ML estimates for materials that may not exist (not first-principles results)

* Ta2RuTe3 (P4/mmm, tetragonal): ML-DFT (r2SCAN) bulk modulus B 40 GPa
* Sb10H10RbCl2N2 (P2_1/c, monoclinic): ML-r2SCAN+rVV10 bulk modulus B 15 GPa